Rough figures, taken from calculations and perturbed at random.

Within approximate r2SCAN+rVV10 with HSE06 band edges, the conduction offset (film less substrate) for P63/mmc Mg3BN3(10-10) on Fdd2 Ag2O3(110) comes to about 1.48 eV.
In this work, the conduction offset (film less substrate) for P-3m1 Rb2PtC2(10-10) on F-43m BP(110) at the approximate r2SCAN+rVV10 with HSE06 band edges level is about 0.78 eV.
Method: approximate r2SCAN+rVV10 with HSE06 band edges; property: conduction offset (film less substrate); structure: F-43m GaP(100) on P4/nmm SmSF(001) (remark: 4f levels left out); value: 1.7 eV.
Checked the approximate r2SCAN+rVV10 with HSE06 band edges conduction offset (film less substrate) for MgV2O6(001) [C2/m] covered by RuSi(110) [P2_13] and got -0.1 eV.
The table lists the approximate r2SCAN+rVV10 with HSE06 band edges conduction offset (film less substrate) for Si3Ge(210) [P-4m2] [diamond structure (310)] covered by CaSe(100) [Fm-3m] as 0.78 eV.
The approximate r2SCAN+rVV10 with HSE06 band edges conduction offset (film less substrate) for Ta2O5(100) [C2/c] covered by AlP(110) [F-43m] is about -0.84 eV.
The conduction offset (film less substrate) obtained with approximate r2SCAN+rVV10 with HSE06 band edges for Al5C3N(0001) [P6_3/mmc] covered by PbTiO3(100) [P4mm] is about -1.29 eV.
Approximate r2SCAN+rVV10 with HSE06 band edges predicts the conduction offset (film less substrate) for Mg2Si(111) [Fm-3m] covered by BiOCl(001) [P4/nmm] to be about -0.68 eV.
Applied to Fm-3m GeTe(100) on P-4m2 HgCdTe2(001) [zincblende (100)], approximate r2SCAN+rVV10 with HSE06 band edges gives the conduction offset (film less substrate) as 0.59 eV.
For a system consisting of P4/nmm LaCuOS(102) on P21/m Bi2In4S9(001), the approximate r2SCAN+rVV10 with HSE06 band edges conduction offset (film less substrate) is 1.36 eV.
If you need the conduction offset (film less substrate) for As2Se3(010) [P2_1/c] covered by HfO2(110) [Pca2_1], approximate r2SCAN+rVV10 with HSE06 band edges gives about 2.41 eV.
